Surrogate-model predictions

formula & symmetry & case & theory & result \\
\hline
beta-gallium oxide & C2/m, no. 12 & Sn$_{\mathrm{Ga}}$-Co$_{\mathrm{i}}$ pair & surrogate HSE06 hybrid DFT & E$_{bind}$ for Sn$_{\mathrm{Ga}}^{+}$ + Co$_{\mathrm{i}}^{+}$ -> (Sn$_{\mathrm{Ga}}$–Co$_{\mathrm{i}}$)$^{2+}$ (positive means attraction) -0.53 eV \\
alpha-quartz silica & - & C$_{\mathrm{Si}}$-Se$_{\mathrm{O}}$ pair & ML-estimated HSE06 hybrid DFT & E$_{bind}$ for E$_{F}$ = E$_{v}$ + E$_{g}$/2 (positive means attraction) 1.14 eV \\
alpha-Al2O3 & R-3c & La on Al's site next to Sn on Al's site & ML-estimated HSE06 hybrid DFT & E$_{bind}$ for La$_{\mathrm{Al}}^{0}$ + Sn$_{\mathrm{Al}}^{-}$ -> (La$_{\mathrm{Al}}$–Sn$_{\mathrm{Al}}$)$^{-}$ (positive means attraction) 0.36 eV \\
HfO2 & Pca21 & Nb on Hf's site next to interstitial Li & surrogate HSE06 hybrid DFT & E$_{bind}$ for Nb$_{\mathrm{Hf}}^{2-}$ + Li$_{\mathrm{i}}^{-}$ -> (Nb$_{\mathrm{Hf}}$–Li$_{\mathrm{i}}$)$^{3-}$ (positive means attraction) 0.92 eV \\
rutile germanium dioxide & P4$_{2}$/mnm, no. 136 & Lu$_{\mathrm{Ge}}$-N$_{\mathrm{O}}$ pair & ML-estimated HSE06 hybrid DFT & E$_{bind}$ for p-type limit, E$_{F}$ = E$_{v}$ (positive means attraction) 2.06 eV \\
wurtzite zinc oxide & P6$_{3}$mc, no. 186 & Na$_{\mathrm{Zn}}$-Co$_{\mathrm{i}}$ pair & ML-HSE06 hybrid DFT & E$_{bind}$ for p-type limit, E$_{F}$ = E$_{v}$ (positive means attraction) 1.94 eV \\
wurtzite AlN & P63mc & Fe on Al's site next to interstitial Na & surrogate HSE06 hybrid DFT & E$_{bind}$ for neutral pair from neutral constituents (positive means attraction) 3.23 eV \\
A-type lanthanum oxide & - & C$_{\mathrm{La}}$-Zn$_{\mathrm{La}}$ pair & ML-predicted HSE06 hybrid DFT & E$_{bind}$ for C$_{\mathrm{La}}^{3+}$ + Zn$_{\mathrm{La}}^{+}$ -> (C$_{\mathrm{La}}$–Zn$_{\mathrm{La}}$)$^{4+}$ (positive means attraction) 0.87 eV \\
tetragonal hafnium silicate & I4$_{1}$/amd, no. 141 & Re$_{\mathrm{Si}}$-Zr$_{\mathrm{Hf}}$ pair & ML-estimated HSE06 hybrid DFT & E$_{bind}$ for Re$_{\mathrm{Si}}^{2+}$ + Zr$_{\mathrm{Hf}}^{0}$ -> (Re$_{\mathrm{Si}}$–Zr$_{\mathrm{Hf}}$)$^{2+}$ (positive means attraction) 0.06 eV \\
monoclinic HZO & Pc, no. 7 & N$_{\mathrm{O}}$-P$_{\mathrm{Zr}}$ pair, ordered alloy structure & surrogate HSE06 hybrid DFT & E$_{bind}$ for N$_{\mathrm{O}}^{3+}$ + P$_{\mathrm{Zr}}^{+}$ -> (N$_{\mathrm{O}}$–P$_{\mathrm{Zr}}$)$^{4+}$ (positive means attraction) 1.58 eV \\
C & Fd-3m & Bi on C's site next to Nb on C's site & estimated HSE06 hybrid DFT & E$_{bind}$ for neutral pair from neutral constituents (positive means attraction) 2.85 eV \\
cubic boron arsenide & - & Zr$_{\mathrm{B}}$-H$_{\mathrm{i}}$ pair & ML-HSE06 hybrid DFT & E$_{bind}$ for neutral pair from neutral constituents (positive means attraction) 1.94 eV \\